Surrogate-model predictions

| formula | symmetry | system | functional | result |
|---|---|---|---|---|
| baddeleyite (zirconium oxide) | - | nitrogen interstitial defect next to hafnium on the zirconium site (N_i–Hf_Zr) | ML-predicted HSE06 | pairing energy (neutral pair from neutral constituents, isolated defects minus complex) -0.01 eV |
| tetragonal SrTiO3 | I4/mcm | Al on Sr's site next to S on O's site | ML-predicted HSE06 | pairing energy (Fermi level at the host's own trapped hole's level, isolated defects minus complex) 0.96 eV |
| α-quartz germanium oxide | P3121 | lithium interstitial defect next to selenium on the oxygen site (Li_i–Se_O) | ML-predicted HSE06 | pairing energy (Se_O^{+} + Li_i^{+} → (Se_O–Li_i)^{2+}, isolated defects minus complex) -0.48 eV |
| beta-trisilicon tetranitride | - | indium on the silicon site next to calcium on the silicon site (InSi–CaSi) | ML-HSE06 | pairing energy (neutral pair from neutral constituents, isolated defects minus complex) 0.81 eV |
| indium gallium zinc oxide | P2/m | vacant zinc site next to tin on the zinc site (VZn–SnZn), ordered alloy phase | ML-estimated HSE06 | pairing energy (neutral pair from neutral constituents, isolated defects minus complex) 5.39 eV |
| monoclinic hafnium dioxide | P21/c | carbon interstitial defect next to barium on the hafnium site (C_i–Ba_Hf) | ML-predicted HSE06 | pairing energy (Fermi level at the host's own trapped hole's level, isolated defects minus complex) 0.07 eV |
| wurtzite AlN | P63mc | Mg on Al's site next to P on N's site | ML-HSE06 | pairing energy (Mg_Al^{0} + P_N^{2+} → (Mg_Al–P_N)^{2+}, isolated defects minus complex) 1.72 eV |
| HfZrO4 | Pc | Ag on Hf's site next to a vacancy of Zr, an ordered alloy | ML-HSE06 | pairing energy (Ag_Hf^{2-} + Va_Zr^{0} → (Ag_Hf–Va_Zr)^{2-}, isolated defects minus complex) 1.14 eV |
| wurtzite gallium(III) nitride | P63mc | oxygen interstitial defect next to germanium on the gallium site (O_i–Ge_Ga) | ML-HSE06 | pairing energy (neutral pair from neutral constituents, isolated defects minus complex) 0.59 eV |
| θ-Al2O3 | C2/m | Si on Al's site next to Sn on Al's site | ML-estimated HSE06 | pairing energy (Si_Al^{+} + Sn_Al^{-} → (Si_Al–Sn_Al)^{0}, isolated defects minus complex) 0.81 eV |
| cubic BAs | F-43m | Cd on B's site next to S on As's site | ML-HSE06 | pairing energy (EF at midgap, isolated defects minus complex) 1.34 eV |
| alpha-quartz silicon dioxide | P3221 | sulfur on the oxygen site next to hafnium on the silicon site (SO–HfSi) | surrogate HSE06 | pairing energy (Hf_Si^{0} + S_O^{2+} + h⁺ → (Hf_Si–S_O)^{3+}, isolated defects minus complex) 2.34 eV |
| diamond (carbon) | - | lithium interstitial defect next to magnesium on a lattice site (Li_i–Mg_C) | estimated HSE06 | pairing energy (neutral pair from neutral constituents, isolated defects minus complex) 5.93 eV |
| h-boron nitride | - | silicon on the nitrogen site next to arsenic on the boron site (SiN–AsB) | ML-predicted HSE06 | pairing energy (neutral pair from neutral constituents, isolated defects minus complex) 2.99 eV |
| MgO | Fm-3m | Ga on Mg's site next to Zn on Mg's site | ML-estimated HSE06 | pairing energy (Ga_Mg^{+} + Zn_Mg^{0} → (Ga_Mg–Zn_Mg)^{+}, isolated defects minus complex) 0.09 eV |
| 2H-molybdenum(IV) sulfide | - | zirconium on the molybdenum site next to tantalum on the molybdenum site (ZrMo–TaMo) | surrogate HSE06 | pairing energy (EF at midgap, isolated defects minus complex) -0.97 eV |